Estimates, from a fitted model

For each compound: ML-estimated lattice thermal conductivity [W m⁻¹ K⁻¹]; ML-estimated shear modulus [GPa]
ScAuIn 4.60 44.6
SmNa3Bi2 1.16 19.1
Sb2TeI 0.76 12.8
Cu0.24Ag0.76InTe2 1.35 15.5
CeSeCl (P4/nmm) 2.23 30.1
MgFeSO 7.5 36.6
CaZn1.3Be0.7Sb2 2.75 22.9
Ba0.9108Sr0.0092Fe4As12.04 (Im-3) 4.11 80
Sr5As4 1.42 24.7
BaErTe4 1.19 20.7
GeGa4Te7 1.35 15.5
Mg3Sb1.5Bi0.49Te0.008O0.002 0.79 14.9